Surrogate-model predictions

## Ag(001) on Ta2C(0001) (anti-CdI2 structure)
ML-estimated r2SCAN+rVV10 results
remark: this method has passed no lab check, and failed one on pairs that react
work of interfacial separation per unit area: 3.27 J m-2

## P6/mmm ScB2(11-20) on I41/amd Sn(110)
ML-estimated r2SCAN+rVV10 results
interface separation energy: 2.21 J m-2

## P21/c Co2Al9(001) on P63/mmc Hf(10-11)
ML-estimated r2SCAN+rVV10 results
interface separation energy: 3.82 J m-2

## I4/mmm In(110) on P4/mbm Hf3Si2(100)
ML-estimated r2SCAN+rVV10 results
interface separation energy: 2.4 J m-2